compound & space group & method & result \\
\hline
NaS2AtO8 & C2/m & ML-r2SCAN & splitting of the top two valence bands 0.44 eV \\
SmZnNiGe$_{3}$Mo$_{27}$ & P$\bar{6}$2m & ML-r2SCAN & D(E$_{F}$) with spin-orbit interaction 0.54 per eV per atom \\
BeSc$_{2}$As & Pmmn & ML-r2SCAN & predicted SOC-corrected band gap 0.0 eV \\
MgWO$_{4}$(11$\bar{1}$) [P2/c]/BiF$_{3}$(010) [Pnma] junction & - & ML-r²SCAN+rVV10 & interface dipole potential 0.2 eV \\